Values estimated by a neural network for possibly hypothetical materials.

According to ML-r2SCAN meta-GGA, CaSr2TeO6 (R3) has an effective mass of a hole (m*_h) of 5.4 m0. According to ML-r²SCAN, averaged at 300 K, over all directions, AuMgBeAlS4 (P2_1) has a direction-averaged hole mass of 1.47 m0.